Estimates from a network trained on simulations for known or invented materials (not simulated directly)

BaCs$_{14}$F$_{48}$K$_{8}$Rb$_{2}$Sr$_{7}$ (space group P$\bar{4}$) | ML-r2SCAN+U (remark: without LO-TO splitting) | top optical phonon: 393 cm⁻¹
amorphous Ta–Mg–N (54 at.% Ta, 31 at.% Mg and 15 at.% N) | ML-r²SCAN (remark: a learned potential made the glass) | density: 10.28 g/cm³
La$_{2}$OTe$_{2}$ (space group R$\bar{3}$m), F replacing O | ML-r2SCAN+rVV10 with HSE06 band edges (remark: further charges may be stable) | transition level above valence band (0/-1): 1.94 eV
AgCu$_{2}$S$_{4}$Ta (space group P$\bar{4}$2m), H in an interstitial position | an ML model of the study of a defect (r2SCAN, against HSE06's band edges) (remark: further charges may be stable) | defect's formation energy in mid-gap, under the growth that favours it: 2.22 eV
amorphous B51Si45Ta4 oxide | ML-r²SCAN (remark: a learned potential made the glass) | static dielectric constant: 3.84
Ti2C (space group P42/mnm), (110) surface | an ML model of the study of adsorption in HSE06 (starting from r2SCAN's structures) | adsorption energy of H by HSE06: -1.32 eV
(111) S$_{3}$Tl$_{2}$ surface (space group Cmc2$_{1}$) | ML-r2SCAN+rVV10 | surface energy: 0.32 J/m²
Cmcm CaSO4(010) on F-43m GaAs(111)B, fit 3 | ML-r2SCAN+rVV10 with HSE06 band edges | valence offset (film less substrate): -4.31 eV
CaPb$_{3}$–BAs(001) interface | ML-r2SCAN with HSE06 band edges (remark: this method failed a lab check) | electron barrier: 1.27 eV
Ag(001) on YF3(001) (β-YF3 structure) | ML-r2SCAN+rVV10 with HSE06 band edges | electron barrier: 4.27 eV
MgSn$_{2}$(AsO$_{4}$)$_{2}$(OH)$_{2}$·8H$_{2}$O (space group P$\bar{1}$) | ML-r²SCAN | bulk modulus: 42.5 GPa
Pm-3m NdHg(110) on F-43m BN(110) | ML-r2SCAN+rVV10 with HSE06 band edges (remark: this method failed a lab check; 4f levels left out) | electron barrier: 2.45 eV
a-SiO$_{2}$/a-HfO$_{2}$ (oxide layer: 75% Nb + 25% Ti) | ML-r²SCAN (remark: a learned potential made the glass; this method failed a lab check; the HfO2 is largely crystalline) | threshold shift: -0.198 V
Ba2ScTaO6 (space group Fm-3m), Sr on Ba's site, in the growth that favours it most | ML-r2SCAN with HSE06 band edges (remark: further charges may be stable) | formation energy with Fermi level in mid gap: 0.13 eV
amorphous Ga–Ge–Te–Se (10 at.% Ga, 32 at.% Ge, 49 at.% Te and 9 at.% Se) | an ML model of a learned potential | density: 5.22 g/cm³
AsO$_{4}$Si (space group I4$_{1}$md) | ML-r2SCAN+U and HSE06 | static permittivity: 18.9
Zr<sub>4</sub>AuInGeAl(001) (space group No. 47) | ML-r²SCAN | surface energy: 1.53 J/m²
β-Al$_{1.5}$In$_{0.25}$Ga$_{0.25}$O$_{3}$/β-AlGaO$_{3}$ heterostructure on β-Al$_{0.25}$Ga$_{1.75}$O$_{3}$(010) | an ML model of a dielectric-dependent hybrid+SOC (remark: this method failed a lab check) | electron barrier from the first layer into the second: 0.14 eV
Ba$_{2}$Ce$_{4}$HfN$_{8}$ (space group I4/mmm) | ML-r²SCAN | predicted band gap: 1.07 eV
CrPTeS3 (space group C2/m) | ML-r2SCAN+rVV10 | hole mass: 1.24 m_e
Ca2NiRh5B2 (space group P4/mbm), (110) surface | ML-r²SCAN | work function: 3.45 eV
Sr2YWO6 (space group C2/m) | ML-r2SCAN+U, with HSE06's ε∞ | static permittivity: 26.8
amorphous SiBZrO$_{x}$ (Si:B:Zr = 70:23:7) | ML-r2SCAN+rVV10 (remark: a learned potential made the glass) | Young's modulus: 54 GPa
Ba$_{0.5}$Ca$_{0.5}$Sn$_{0.75}$Ti$_{0.25}$O$_{3}$/Ba$_{x}$Pb$_{1-x}$TiO$_{3}$ (x = 0.5) heterostructure on BaSnO$_{3}$(001) | an ML model of a dielectric-dependent hybrid+SOC (remark: this method failed a lab check) | hole barrier from the first layer into the second: -1.10 eV
In(101) on Sr-ended SrMoO3(001) (cubic perovskite structure) | ML-r2SCAN+rVV10 (remark: this method failed a lab check) | work of separation: 0.89 J/m²
K$_{4}$Na$_{2}$O$_{3}$ (space group P$\bar{4}$m2) | ML-r²SCAN | electronic permittivity: 2.95
Ca$_{2}$CrN$_{3}$ (space group P$\bar{1}$) | ML-r²SCAN | hole mass: 3.7 m_e
In0.5Ga0.5As/Hg0.5625Cd0.4375S0.875Te0.125 on ZnTe(001) | ML-HSE06+SOC (remark: this method failed a lab check) | electron barrier from the first layer into the second: -0.23 eV
Cl$_{8}$Ga$_{2}$PRb (space group P$\bar{3}$) | ML-r2SCAN+rVV10 | mean electron mass: 2.07 electron masses
Mn (space group P6$_{3}$/mmc), Ge as a dilute alloying solute | ML-r²SCAN | heat of solution from its element: -0.55 eV
LaAs (space group Fm-3m), (100) surface | ML-r²SCAN | surface energy: 0.61 J/m²
Pt$_{3}$Mg gate electrode on ZrO$_{2}$, with 7 O/nm² at the interface | ML-r²SCAN (remark: a learned potential made the glass) | unrelaxed work of separation: 3.32 J/m²